Machine-learning estimates, not calculations

cubic V$_{3}$Sb(111) with an orthorhombic Ag$_{3}$Sn(100) overlayer
functional: ML-estimated r2SCAN+rVV10
work of separation (WoS): 2.61 J/m2

I4/mmm HfH2(112) on F-43m InSb(100)
functional: ML-estimated r2SCAN+rVV10
remark: this method failed a lab check: work of separation
work of separation (WoS): 1.32 J/m2

hexagonal SrP(10$\bar{1}$0) with an orthorhombic CaZrO$_{3}$(001) overlayer
functional: ML-estimated r2SCAN+rVV10
work of separation (WoS): 1.22 J/m2

tetragonal CuAlSe$_{2}$(110) with a cubic Rb$_{2}$S(110) overlayer
functional: ML-estimated r2SCAN+rVV10
work of separation (WoS): 0.92 J/m2

cubic NaBr(100) with an orthorhombic Nb$_{2}$C(100) overlayer
functional: ML-estimated r2SCAN+rVV10
remark: this method failed a lab check: work of separation
work of separation (WoS): 0.73 J/m2

tetragonal AgGaSe$_{2}$(101) with a tetragonal MgGeP$_{2}$(101) overlayer
functional: ML-estimated r2SCAN+rVV10
work of separation (WoS): 1.13 J/m2

Fd-3m HfMo2(111) on P4/nmm SnO(001)
functional: ML-estimated r2SCAN+rVV10
remark: this method failed a lab check: work of separation
work of separation (WoS): 2.02 J/m2

Fd-3m SrPd2(100) on Pm-3m ScPt(111)
functional: ML-estimated r2SCAN+rVV10
work of separation (WoS): 2.45 J/m2

cubic Ge(110) with a tetragonal Zr$_{3}$Si(110) overlayer
functional: ML-estimated r2SCAN+rVV10
remark: this method failed a lab check: work of separation
work of separation (WoS): 3.43 J/m2

hexagonal Ti$_{5}$Si$_{3}$(10$\bar{1}$1) with a tetragonal Mo$_{2}$B(101) overlayer
functional: ML-estimated r2SCAN+rVV10
work of separation (WoS): 5.11 J/m2

trigonal BaMg$_{2}$Sb$_{2}$(10$\bar{1}$1) with a hexagonal NbAu$_{2}$(10$\bar{1}$0) overlayer
functional: ML-estimated r2SCAN+rVV10
remark: this method failed a lab check: work of separation
work of separation (WoS): 1.95 J/m2

Pm-3m Cu3Au(111) on Pm-3m ThTe(111)
functional: ML-estimated r2SCAN+rVV10
work of separation (WoS): 2.59 J/m2

cubic TbMg(110) with a monoclinic Cu$_{6}$Sn$_{5}$(001) overlayer
functional: ML-estimated r2SCAN+rVV10
work of separation (WoS): 2.23 J/m2

Pnma Cr3C2(001) on I-4 Cu2ZnSnS4(100)
functional: ML-estimated r2SCAN+rVV10
remark: this method failed a lab check: work of separation
work of separation (WoS): 2.54 J/m2

Rh(001)/ReO$_{3}$(110) (rhenium trioxide structure)
functional: ML-estimated r2SCAN+rVV10
remark: this method has passed no lab check, and failed one on pairs that react
interfacial cleavage energy: 1.38 J/m2

Pm-3m ThTe(110) on P6222 NbSi2(10-10)
functional: ML-estimated r2SCAN+rVV10
work of separation (WoS): 2.33 J/m2